{"compound": "Sr2Pt7In12", "space_group": "P-6, hexagonal", "method": "ML-r2SCAN", "plasma frequency ωp [eV]": 3.67}